Estimates for ideal, clean interfaces

ML-estimated r2SCAN+rVV10 run on KCl (100) [Fm-3m]/ZnWO4 (110) [P2/c] finished: work of separation = 0.55 J/m²
ML-estimated r2SCAN+rVV10 run on Ir(111) on KTaO3(110) (cubic perovskite structure) (remark: this method failed a lab check: a work of adhesion's change between two substrates) finished: work of separation = 1.03 J/m²
ML-estimated r2SCAN+rVV10 run on ZrS (001) [P4/nmm]/Co (100) [Fm-3m] finished: work of separation = 2.33 J/m²
ML-estimated r2SCAN+rVV10 run on Ba (110)/B-terminated AlB2 (0001) (aluminium diboride structure) (remark: this method has passed no lab check, and failed one on pairs that react) finished: work of separation = 2.51 J/m²
ML-estimated r2SCAN+rVV10 run on ZrB2 (11-20) [P6/mmm]/Ta (100) [Im-3m] finished: work of separation = 4.5 J/m²
ML-estimated r2SCAN+rVV10 run on P-3m1 Sc2C(0001) on P212121 BaGeO3(001) (remark: this method failed a lab check: work of separation) finished: work of separation = 1.08 J/m²
ML-estimated r2SCAN+rVV10 run on ThRh3 (100) [Pm-3m]/KF (100) [Fm-3m] (remark: this method failed a lab check: work of separation) finished: work of separation = 0.46 J/m²
ML-estimated r2SCAN+rVV10 run on SnTe (111) [Fm-3m]/ZnS (111)B [F-43m] finished: work of separation = 0.61 J/m²